Formula, Space group, Functional, Charge-current spin polarization P_j [%]
Hf2CuSi2, C2/m, ML-r2SCAN, 8
Li5Ce2F12, C2/m, ML-r2SCAN+U, 100